Estimated by a model fitted to DFT

- film of 3C-Ag(111) on trigonal NiTe<sub>2</sub>(0001): ML-r2SCAN+rVV10 work of separation W<sub>sep</sub> 1.19 J/m2
- R-3m GaGeTe(0001) on P-3m1 Mg3Sb2(0001): ML-r2SCAN+rVV10 work of separation W<sub>sep</sub> 0.3 J/m2
- film of tetragonal FePt(101) on tetragonal CuGaS<sub>2</sub>(103): ML-r2SCAN+rVV10 (remark: this method failed a lab check: work of separation) work of separation W<sub>sep</sub> 1.95 J/m2
- Sr(001)/rock salt-structured TaC(001) interface: ML-r2SCAN+rVV10 (remark: this method has passed no lab check, and failed one on pairs that react) work of separation W<sub>sep</sub> 1.38 J/m2
- film of tetragonal MnGa(001) on cubic GaAs(100): ML-r2SCAN+rVV10 (remark: this method failed a lab check: work of separation) work of separation W<sub>sep</sub> 2.56 J/m2
- film of hexagonal NbN(10-10) on defect chalcopyrite ZnIn<sub>2</sub>Se<sub>4</sub>(001): ML-r2SCAN+rVV10 (remark: this method failed a lab check: work of separation) work of separation W<sub>sep</sub> 0.59 J/m2
- film of rhombohedral Bi<sub>4</sub>Se<sub>3</sub>(0001) on cubic TmAu(111): ML-r2SCAN+rVV10 work of separation W<sub>sep</sub> 2.25 J/m2
- Co(0001) on LaInO3(100) (orthorhombic perovskite structure): ML-r2SCAN+rVV10 (remark: this method failed a lab check: a work of adhesion's change between two substrates) work of separation W<sub>sep</sub> 1.85 J/m2